Machine-learning estimates for possibly hypothetical materials (not calculations):

Ho3Co7B3Ir3Rh9 in #1 by ML-r²SCAN -> plasma frequency ω_p 2.55 eV
BaB4O6F2 in Cc, (33-1) surface, from the bulk band edges by ML-HSE -> ionization energy 8.98 eV
Al3Au4In in P4/mmm by ML-r²SCAN -> plasma frequency ω_p 7.54 eV
Ag2In2SnS6 in C2/m, Mn on Sn's site by ML-HSE (remark: further charges may be stable) -> charge-state transition level (-/0) referenced to the VBM 0.52 eV